Estimates for ideal, clean interfaces

P6/mmm AlB2(0001) on R-3m RbNdSe2(0001) was studied in surrogate r2SCAN+rVV10 (remark: this method failed a lab check: work of separation), where its interfacial work of separation equals 0.38 J m-2.
orthorhombic InVO4(001) grown on rhombohedral B6P(10-11) was studied in surrogate r2SCAN+rVV10, where its interfacial work of separation equals 3.1 J m-2.
Within surrogate r2SCAN+rVV10, Im-3m V(110) on P21/m TaSe3(001) is found to have an interfacial work of separation of 3.01 J m-2.
Pm-3m BaSnO3(100) on P21/c Ag2SiS3(001) was studied in surrogate r2SCAN+rVV10, where its interfacial work of separation equals 0.68 J m-2.
pyrite-type PdAs2(100) grown on hexagonal BaAg5(10-10) was studied in surrogate r2SCAN+rVV10, where its interfacial work of separation equals 1.95 J m-2.
fcc Th(100) grown on α-CdP2(100) was studied in surrogate r2SCAN+rVV10 (remark: this method failed a lab check: work of separation), where its interfacial work of separation equals 1.67 J m-2.
hexagonal BN(0001) grown on cubic K2O(111) was studied in surrogate r2SCAN+rVV10, where its interfacial work of separation equals 0.23 J m-2.
Within surrogate r2SCAN+rVV10, cubic SrTl(110) grown on B2 YAg(110) is found to have an interfacial work of separation of 1.53 J m-2.
Within surrogate r2SCAN+rVV10, hexagonal Pt2Si3(10-10) grown on tetragonal LaCuOSe(102) (remark: this method failed a lab check: work of separation) is found to have an interfacial work of separation of 1.37 J m-2.
Within surrogate r2SCAN+rVV10, Pnma IrSi(010) on P-3m1 PtSe2(0001) is found to have an interfacial work of separation of 1.35 J m-2.
trigonal Pd3P2S8(0001) grown on trigonal SnSe2(0001) was studied in surrogate r2SCAN+rVV10, where its interfacial work of separation equals 0.13 J m-2.
Within surrogate r2SCAN+rVV10, trigonal PtS2(0001) grown on tetragonal LuVO4(100) is found to have an interfacial work of separation of 0.37 J m-2.
cubic Pd13Te3(100) grown on β-Mo2N(001) was studied in surrogate r2SCAN+rVV10, where its interfacial work of separation equals 3.04 J m-2.
cubic ZrN(100) grown on B2 TiTc(100) was studied in surrogate r2SCAN+rVV10, where its interfacial work of separation equals 5.76 J m-2.
hexagonal Mg(10-11) grown on TaN(10-10) (P-6m2) was studied in surrogate r2SCAN+rVV10, where its interfacial work of separation equals 1.82 J m-2.
Within surrogate r2SCAN+rVV10, cubic NiAl(110) grown on orthorhombic FeAl6(001) is found to have an interfacial work of separation of 2.87 J m-2.
cubic AlAs(110) grown on rhombohedral KHoS2(0001) was studied in surrogate r2SCAN+rVV10, where its interfacial work of separation equals 0.2 J m-2.
fcc Ag(100) grown on perovskite Ti3AlC(110) was studied in surrogate r2SCAN+rVV10, where its interfacial work of separation equals 3.16 J m-2.
fcc Cu(111) grown on rock-salt NaI(100) was studied in surrogate r2SCAN+rVV10 (remark: this method failed a lab check: work of separation), where its interfacial work of separation equals 0.46 J m-2.
Within surrogate r2SCAN+rVV10, Cmcm TaB(010) on Fm-3m La(111) is found to have an interfacial work of separation of 3.5 J m-2.
Within surrogate r2SCAN+rVV10, B2 VTc(110) grown on hexagonal AlN(10-10) (remark: this method failed a lab check: work of separation) is found to have an interfacial work of separation of 2.75 J m-2.
orthorhombic CaAg(001) grown on hexagonal GaN(10-10) was studied in surrogate r2SCAN+rVV10 (remark: this method failed a lab check: work of separation), where its interfacial work of separation equals 2.01 J m-2.
Within surrogate r2SCAN+rVV10, Au(111) on BaO-ended BaTiO3(001) (cubic perovskite type) (remark: this method failed a lab check: a work of adhesion's change between two substrates) is found to have an interfacial work of separation of 0.76 J m-2.
Within surrogate r2SCAN+rVV10, P-6m2 NbN(10-10) on Pnma NiSi(111) is found to have an interfacial work of separation of 2.41 J m-2.